Estimates from a network trained on simulations for materials that may not exist:

CuCa3Y [P2_1/m] by ML-r2SCAN -> interband ε2 (1 eV) 32.5
V6C3ON2 [C2/m] by ML-r2SCAN -> interband ε2 (1 eV) 43.1
Cu2PdZr [I-4m2] by ML-r2SCAN -> interband ε2 (1 eV) 24.6
Sc3Fe2Ti3 [P-62m] by ML-r2SCAN -> interband ε2 (1 eV) 36.2
LaRhAl5 [P4/mmm] by ML-r2SCAN -> interband ε2 (1 eV) 23.6
Ag2BiMnS4 [Pmn21] by ML-r2SCAN -> interband ε2 (1 eV) 6.0
Al3Ba2Ge [P-6m2] by ML-r2SCAN -> interband ε2 (1 eV) 14.2
Fe6GaVSeS8 [R-3m] by ML-r2SCAN+rVV10 -> interband ε2 (1 eV) 13.5